Calculated results with some random noise added

[approximate HSE06] monoclinic HfO2, Nb_Hf substitutional defect immediately neighbouring an interstitial O atom (remark: the host may rearrange around Nb_Hf–O_i(-3)): Fermi-level-dependent binding energy at the conduction band's bottom = -0.55 eV